ML estimates for possibly hypothetical materials (not calculations):

Within ML-r²SCAN, a-SiO₂/a-HfO₂ (oxide layer: 75% Pr + 25% Nb) (remark: a learned potential made the glass; this method failed a lab check; the HfO2 is largely crystalline) is found to have a threshold shift of -0.46 V.
amorphous SiO2/HfO2 with an oxide layer of 75% Ac and 25% Be was studied in ML-r²SCAN (remark: a learned potential made the glass; this method failed a lab check; the HfO2 is largely crystalline), where its threshold shift equals -0.49 V.